Surrogate-model predictions

Formula	Method	Remark	Result
PdHg (110) on top of Cr3C2 (001)	surrogate r2SCAN+rVV10	-	work of separation (WoS) 2.7 J/m²
NdMg2 (110) on top of Ba3SiO5 (112)	surrogate r2SCAN+rVV10	this method failed a lab check: work of separation	work of separation (WoS) 1 J/m²
Im-3m Na(110) on Pnma Fe3C(010)	surrogate r2SCAN+rVV10	-	work of separation (WoS) 1.3 J/m²
Pnma SrRuO3(010) on P6/mmm ScB2(11-20)	surrogate r2SCAN+rVV10	-	work of separation (WoS) 3.4 J/m²
RuO2 (110) (rutile structure) covered by Be (0001)	surrogate r2SCAN+rVV10	this method has passed no lab check, and failed one on pairs that react	interfacial cleavage energy 3.9 J/m²
Fdd2 Y3Ge5(010) on Im-3m Li(110)	surrogate r2SCAN+rVV10	-	work of separation (WoS) 1.5 J/m²
CrB (111) on top of PrOCl (001)	surrogate r2SCAN+rVV10	this method failed a lab check: work of separation	work of separation (WoS) 0.5 J/m²
Na2O (111) on top of SrCaGe (100)	surrogate r2SCAN+rVV10	-	work of separation (WoS) 0.8 J/m²
SiC (11−20) (4H structure) covered by Nb (110)	surrogate r2SCAN+rVV10	this method failed its lab check	interfacial cleavage energy 4.1 J/m²
Tc (10-10) on top of AlSb (100)	surrogate r2SCAN+rVV10	this method failed a lab check: work of separation	work of separation (WoS) 3 J/m²
Cu (100) on top of Sc2S3 (001)	surrogate r2SCAN+rVV10	this method failed a lab check: work of separation	work of separation (WoS) 1.3 J/m²
Sn (110) on top of HoTl (100)	surrogate r2SCAN+rVV10	-	work of separation (WoS) 2.4 J/m²
LiI (111) on top of ZnTe (111)A	surrogate r2SCAN+rVV10	-	work of separation (WoS) 0.7 J/m²
ZrS3 (001) on top of KNdS2 (10-14)	surrogate r2SCAN+rVV10	-	work of separation (WoS) 0.3 J/m²
Sr-terminated SrZrO3 (101) (orthorhombic perovskite structure) covered by Ni (111)	surrogate r2SCAN+rVV10	this method failed a lab check: a work of adhesion's change between two substrates	interfacial cleavage energy 1.4 J/m²
F-43m InSb(110) on R-3m CuRhO2(10-14)	surrogate r2SCAN+rVV10	-	work of separation (WoS) 1.6 J/m²